Estimates for ideal, clean interfaces

Pd2Si (10-10)/V3Si (110) junction / estimated r²SCAN+rVV10 / interface separation energy: 4.5 J/m2